pyrite-type CuS2(100) on a trigonal La2O2Se(0001) substrate
functional: ML-r²SCAN+rVV10 with HSE06 band edges
remark: this method failed a lab check
Φ_Bn: 3.04 eV

Li2La3Gd9I2O26 (P-1)
functional: ML-r²SCAN
remark: without LO-TO splitting
highest Γ-point phonon frequency: 732 cm-1

Ag2 Ga1 S3 (Pmm2, No. 25)
functional: ML-r²SCAN
ρ(300 K): 76 μΩ-cm

Zn0.125Cd0.875S0.5625Te0.4375/InxGa1−xAs (x = 0.875) interface on GaSb(001)
functional: ML-HSE06 with spin–orbit coupling
remark: this method failed a lab check
VBM of Zn0.125Cd0.875S0.5625Te0.4375 relative to In0.875Ga0.125As: -0.49 eV

As3 Cu1 Mg1 Mn1 Zn2 (P21/m, No. 11)
functional: ML-r²SCAN+rVV10
estimated electronic band gap: 0.07 eV

fcc Pt(111) on a rhombohedral InF3(01-12) substrate
functional: ML-r²SCAN+rVV10 with HSE06 band edges
remark: this method failed a lab check
Φ_Bn: 1.83 eV

Cr2 O6 Sr3 (I4/mmm, No. 139)
functional: ML-r²SCAN
incompressibility: 125 GPa

Cr5 V3(110) surface (C2/m, No. 12)
functional: ML-r²SCAN
work function Φ: 4.08 eV

Ag3 As4 Mg1 Rh8 (P-1, No. 2)
functional: ML-r²SCAN
plasma frequency ω_p: 3.00 eV

La3Pd3Au2 (F-43m), (210) surface
functional: ML-r²SCAN
surface energy γ: 0.94 J/m2

C7 Nb4 Ta4 (Pmmm, No. 47)
functional: ML-GGA-PBEsol
ρ(300 K): 24.1 μΩ-cm

B0.45La0.28Al0.2Si0.07O1.535 glass
functional: ML-r²SCAN+rVV10
remark: a learned potential made the glass
formation energy per atom: -3.12 eV/atom

Na4 O1 Pd2(110) surface (C2/c, No. 15)
functional: ML-r²SCAN
surface energy γ: 0.46 J/m2

Ca1 O3 Si1 (P212121, No. 19)
functional: ML-r²SCAN
mean linear CTE at 300 K: 10.2 10⁻⁶/K

C12H13BrN2OS (P-1, No. 2)
functional: ML-r²SCAN+rVV10
effective mass (holes): 8.9 mₑ

Ba1 Hf4 N6 (P21/m, No. 11), neutral v_N defect, N-rich
functional: ML-r²SCAN
energy of formation: 3.19 eV